At the ML-HSE06 + SOC level, the junction between Al0.75Ga0.25As0.6875Sb0.3125 and Sb, coherently strained to (001)-oriented GaSb (remark: this method failed a lab check) shows a valence-band edge of Al0.75Ga0.25As0.6875Sb0.3125 above that of Sb of -0.50 eV.
At the ML-r2SCAN+rVV10 with HSE06 band edges level, tetragonal TiGa3(112) deposited on cubic NaH(100) (remark: this method failed a lab check) shows a φ_Bn of 1.56 eV.
According to ML-HSEsol, NaMgBS3 (Pnma) (remark: without LO-TO splitting) has a highest-frequency Γ mode without LO–TO splitting of 931 cm⁻¹.
According to ML-r2SCAN+rVV10 with HSE06 band edges, Au(001) bonded to CaSnO3(001) (orthorhombic perovskite type) has a φ_Bn of 1.30 eV.
At the ML-r²SCAN level, the (041) facet of Sm2ReB6 (Pbam) shows an E_surf of 2.17 J m⁻².
According to ML-r²SCAN, the (111) surface of Pd2MnGa (Fm-3m) has a DFT-r2SCAN OH adsorption energy of -0.77 eV.
At the ML-r2SCAN+rVV10 level, amorphous 72.4Ga2O3-13.8GeO2-13.8SnO2 (mol%) (remark: a learned potential made the glass) shows a mass density (ρ) of 5.34 g/cm³.
At the ML-r2SCAN+U level, CrZrO4 (P1) (remark: without LO-TO splitting) shows a highest-frequency Γ mode without LO–TO splitting of 773 cm⁻¹.
At the ML-r2SCAN+rVV10 with HSE06 band edges level, Pm-3m NiAl(110) on P63mc BeO(0001)A (remark: this method failed a lab check) shows a φ_Bn of 4.78 eV.
At the ML-r²SCAN level, TlSrIO6 (P-31c) shows a hole effective mass m_h* of 9.0 m₀.
According to ML-r²SCAN, Li4MgCdGe2O8 (P-1) has a hole effective mass m_h* of 4.8 m₀.
At the ML-r2SCAN, quasi-harmonic to first order level, Mg3Ge (I4/mmm) shows a mean linear thermal expansion coefficient at 300 K from r2SCAN of 23.9 ppm/K.